Machine-learning estimates, not calculations

| compound | theory | remark | work of interfacial separation per unit area [J/m^2] |
|---|---|---|---|
| NiAl(110) on B-ended MgB2(10−14) (aluminium diboride structure) | ML-estimated r2SCAN+rVV10 | this method has passed no lab check, and failed one on pairs that react | 2.2 |